Estimates, from a fitted model

Columns: ML-estimated coefficient of thermal conductivity [W m⁻¹ K⁻¹]; ML-estimated Debye temperature [kelvins]; ML-estimated mean atomic volume [Å³/atom]
WK3S3BrO: 0.77, 165, 28.2
CuNbTe2: 2.2, 193, 22.6
MgGe0.01Si0.99N2Yb0.02O0.03: 18, 867, 10.77
La0.82Er0.18: 10, 150, 35.8
ZnNiSe2: 3.2, 232, 19.41
FeTe4In2 (Fd-3m, cubic): 1.4, 167, 32.1
Fe2V2Sm2GeO12: 2.1, 445, 12.05
TaNiF7: 2.3, 301, 13.36
Sn2Y6RbC3Br11: 0.68, 165, 28.9
SrGeP2 (I-42d, tetragonal): 5.5, 289, 23.8
Sr3Si2O7: 2.4, 463, 14.88
Ba1.2La0.001F1.8: 13, 236, 21.6
W2MoSn2S10: 4.3, 235, 20.7
ZrO5S0.94Mo0.06: 4.4, 428, 14.66
LuTe5: 16, 135, 32.7
Cd0.9In2Hg0.1Te4: 1.1, 160, 34.2
La2V2Si2Ag2O13: 1.5, 383, 13.12
AlO6Sr3Yb: 2.7, 430, 13.98
MnSiSe3 (R-3, rhombohedral): 3.3, 216, 23.2
PRh5B2: 13, 334, 11.60
YOSb: 17, 270, 20.4
Ag5RbTe3: 0.19, 136, 26.7
DySi4Os4 (P42/n, tetragonal): 9, 348, 15.37
Mn2Cr10Co3S20: 3.1, 376, 17.58
Al2SrCs7B15O30: 1.9, 331, 14.71
Cu2CoHf2Sb4P: 7.3, 269, 19.48
Bi2Sn2S5: 0.9, 205, 24.8
Zr2Er2DyRbO9: 1.9, 445, 14.28
Zr1.12Cu0.98Sb0.855Bi0.045: 11, 306, 18.73
NiCuO2: 11, 439, 9.90
Rb4CI6: 0.47, 97.3, 43.3
BaYAlO4: 2.2, 447, 14.45